Estimates, from a fitted model

# ML-estimated atomic volume [Å³ per atom]; ML-estimated Young's modulus [GPa]; ML-estimated Debye temperature Θ_D [kelvin]
CsNaTa2WO9 is 14.76 135 330
VCuHO<sub>3</sub> is 10.61 76 380
Na2Mn2S3O9 is 13.47 54 380
SmGeAlO5 is 11.82 190 520
Zn<sub>3</sub>Ba<sub>2</sub>Ge<sub>2</sub>N<sub>6</sub> is 14.54 148 400
CuAsHgS<sub>3</sub> is 21.0 49.9 210
Na2CsKMoO5 is 17.67 47.2 280
Gd4MgCoBiPd3 is 21.9 76 200